Values estimated by a neural network for real and hypothetical materials (not simulated directly).

We ran ML-r2SCAN+rVV10 with HSE06 band edges on single-layer bismuth telluride supported on cadmium(0001) (remark: this method failed a lab check) and found that its Schottky barrier height for electrons is -0.80 eV.
We ran ML-r2SCAN+rVV10 with HSE06 band edges on single-layer tin selenide supported on rhodium(100) (remark: this method failed a lab check) and found that its Schottky barrier height for electrons is 0.42 eV.
We ran ML-r2SCAN+rVV10 with HSE06 band edges on single-layer α-In2Se3 (tetrahedral indium down) supported on hafnium nitride (100) (remark: this method failed a lab check) and found that its Schottky barrier height for electrons is 0.02 eV.
When single-layer gallium selenide supported on zirconium carbide (100) is calculated with ML-r2SCAN+rVV10 with HSE06 band edges (remark: this method failed a lab check), the Schottky barrier height for electrons is 0.51 eV.
We ran ML-r2SCAN+rVV10 with HSE06 band edges on monolayer InSe on VS2 (remark: this method failed a lab check) and found that its Schottky barrier height for electrons is 1.40 eV.
We ran ML-r2SCAN+rVV10 with HSE06 band edges on monolayer BiOBr on TiS2 (remark: this method failed a lab check) and found that its Schottky barrier height for electrons is 1.07 eV.
When monolayer MoSi2N4 on Al(110) is calculated with ML-r2SCAN+rVV10 with HSE06 band edges (remark: this method failed a lab check), the Schottky barrier height for electrons is 0.23 eV.
When single-layer gallium(II) sulfide supported on 1T-TaSe2 is calculated with ML-r2SCAN+rVV10 with HSE06 band edges (remark: this method failed a lab check), the Schottky barrier height for electrons is 1.41 eV.